Surrogate-model predictions

1. Si, complex of substitutional Au and substitutional Ag: ML-HSE06 binding energy E_b (positive means attraction) for (Ag(Si)-Au(Si))⁰ formed from Ag(Si)⁰ + Au(Si)⁰ 1.72 eV
2. diamond (C), complex of the F interstitial and substitutional Li: ML-HSE06 binding energy E_b (positive means attraction) for (Li(C)-Fᵢ)³⁻ formed from Li(C)²⁻ + Fᵢ¹⁻ 0.31 eV
3. ferroelectric orthorhombic HfO₂, complex of W on the Hf site and Ti on the Hf site: ML-HSE06 binding energy E_b (positive means attraction) for (Ti(Hf)-W(Hf))³⁺ formed from Ti(Hf)¹⁺ + W(Hf)²⁺ 0.04 eV
4. beta-Ga2O3 in C2/m, Li on Ga's site next to interstitial N: ML-estimated HSE06 binding energy E_b (positive means attraction) for Fermi level at the host's own trapped hole's level 1.81 eV
5. GaN, complex of the Li interstitial and the F interstitial: ML-estimated HSE06 binding energy E_b (positive means attraction) for E_F at the VBM 0.01 eV
6. cubic Sc2O3 in Ia-3, Ni on Sc's site next to interstitial Be: ML-predicted HSE06 binding energy E_b (positive means attraction) for (Ni(Sc)-Beᵢ)¹⁺ formed from Ni(Sc)¹⁻ + Beᵢ²⁺ 1.37 eV
7. cubic Y₂O₃, complex of the Na interstitial and W on the Y site: ML-predicted HSE06 binding energy E_b (positive means attraction) for (W(Y)-Naᵢ)²⁻ formed from W(Y)²⁻ + Naᵢ⁰ 1.21 eV
8. bixbyite In₂O₃, complex of the Mn interstitial and Hf on the In site: surrogate HSE06 binding energy E_b (positive means attraction) for neutral defects 0.04 eV
9. HfZrO4 in Pc, Mg on Hf's site next to interstitial O, an ordered alloy: estimated HSE06 binding energy E_b (positive means attraction) for (Mg(Hf)-Oᵢ)⁴⁻ formed from Mg(Hf)²⁻ + Oᵢ²⁻ -0.12 eV
10. MgO, complex of Zr on the Mg site and Y on the Mg site: ML-estimated HSE06 binding energy E_b (positive means attraction) for (Y(Mg)-Zr(Mg))⁰ formed from Y(Mg)⁰ + Zr(Mg)⁰ 0.74 eV
11. zinc-blende SiGe in F-43m, Sb on Si's site next to Sc on Si's site, an ordered alloy: estimated HSE06 binding energy E_b (positive means attraction) for neutral defects 1.32 eV
12. wurtzite BeO, complex of the K interstitial and Ta on the Be site: ML-predicted HSE06 binding energy E_b (positive means attraction) for (Ta(Be)-Kᵢ)²⁺ formed from Ta(Be)¹⁺ + Kᵢ¹⁺ -0.47 eV
13. zinc-blende InP in F-43m, Sn on In's site next to Sr on In's site: ML-HSE06 binding energy E_b (positive means attraction) for neutral defects 1.69 eV
14. CdTe, complex of Mg on the Cd site and As on the Te site: surrogate HSE06 binding energy E_b (positive means attraction) for neutral defects 0.2 eV
15. sphalerite (ZnS), complex of Sn on the Zn site and S on the Zn site: surrogate HSE06 binding energy E_b (positive means attraction) for (S(Zn)-Sn(Zn))²⁺ formed from S(Zn)⁰ + Sn(Zn)²⁺ 0.4 eV
16. ZnO, complex of Na on the Zn site and Fe on the Zn site: estimated HSE06 binding energy E_b (positive means attraction) for E_F at the VBM 1.11 eV